At the ML-r2SCAN+rVV10 level, a-Se₀.₄₆Te₀.₂₉Ge₀.₂₅ (remark: a learned potential made the glass) shows a density of 4.7 g/cm³.